CuAlS3 [P21/m] by ML-r2SCAN+rVV10 → gap slope with pressure -36 meV/GPa
Cs3GeCl5 [I4/mcm, tetragonal] by ML-r2SCAN+rVV10 → gap slope with pressure -97 meV/GPa
NiGa2O4 [P-3m1] by ML-r2SCAN+rVV10 → gap slope with pressure 23 meV/GPa
BaCaMn2O6 [P63/mmc] by ML-r2SCAN+U → gap slope with pressure 23 meV/GPa